1. MnNb3Mo2 (P4/mmm): ML-DFT (r2SCAN) modulus of rigidity (G) 65 GPa
2. La3NbV2O9 (P2_1/c): ML-r²SCAN+U modulus of rigidity (G) 71 GPa
3. Mo2TcO8 (C2/m): ML-r²SCAN+U modulus of rigidity (G) 23.7 GPa
4. Hf2Mn2Al5Si5Ag2 (R3): ML-DFT (r2SCAN) modulus of rigidity (G) 66 GPa
5. C14H6Ag2N2O10U (P-1): ML-DFT (PBEsol) modulus of rigidity (G) 8.7 GPa
6. YAsO4 (Cmmm): ML-DFT (r2SCAN) modulus of rigidity (G) 102 GPa
7. Hf2MoAu (P4/mmm): ML-DFT (r2SCAN) modulus of rigidity (G) 51 GPa
8. NbRh4Al3 (I4/mmm): ML-DFT (r2SCAN) modulus of rigidity (G) 89 GPa
9. Ca3Ir2Ga2 (Pbcm): ML-DFT (r2SCAN) modulus of rigidity (G) 33.6 GPa
10. YCoTiPt2 (I-4m2): ML-DFT (r2SCAN) modulus of rigidity (G) 43.5 GPa
11. ordered CoIn0.5Al0.5 (Fm-3m): ML-DFT (r2SCAN) modulus of rigidity (G) 83 GPa
12. La3YCu4 (P4/mmm): ML-DFT (r2SCAN) modulus of rigidity (G) 23.5 GPa
13. NCa (Pm-3m): ML-DFT (r2SCAN) modulus of rigidity (G) 56 GPa
14. Sr2ZnAl2 (Immm): ML-DFT (r2SCAN) modulus of rigidity (G) 24.6 GPa
15. Sc5VCo4Te3 (Pm): ML-DFT (r2SCAN) modulus of rigidity (G) 50 GPa
16. V6ZnCu2Pd18 (R-3): ML-DFT (r2SCAN) modulus of rigidity (G) 68 GPa
17. Zr3Ir2PtAl3 (Amm2): ML-DFT (r2SCAN) modulus of rigidity (G) 68 GPa
18. Ca3La3Co12Sn2N8 (I4/mmm): ML-DFT (r2SCAN) modulus of rigidity (G) 63 GPa
19. CuAg4Pt2O2 (P6mm): ML-DFT (r2SCAN) modulus of rigidity (G) 28.6 GPa
20. Mg4NiRh (I422): ML-r²SCAN+rVV10 modulus of rigidity (G) 34.7 GPa
21. LiMg3Sn2Cl12 (P-3m1): ML-r²SCAN+rVV10 modulus of rigidity (G) 10.8 GPa
22. Y3Hf2Sc2N3 (P21/m): ML-DFT (r2SCAN) modulus of rigidity (G) 55 GPa
23. CoCu2Mo4W2O19 (P3m1): ML-r²SCAN+rVV10 modulus of rigidity (G) 36.8 GPa
24. Pa2AlC2 (I4/mmm): ML-DFT (r2SCAN) modulus of rigidity (G) 88 GPa